Estimated by a model fitted to DFT

zinc-blende boron nitride, Hf replacing B complexed with an interstitial Na atom (Hf_{B}–Na_{i}); surrogate hybrid DFT (HSE06) (remark: shallow levels aren't counted); (+/0) donor level above the valence band: 4.2 eV
cadmium telluride, diffusion of interstitial N, singly negative; ML-predicted hybrid DFT (HSE06); migration barrier: 1.03 eV